Properties predicted by machine learning for real and hypothetical materials (not first-principles results)

In0.4375Ga0.5625As/GaSb on InAs(001) by ML-HSE06 with spin–orbit coupling (remark: this method failed a lab check) => conduction-band offset (GaSb minus In0.4375Ga0.5625As) 0.83 eV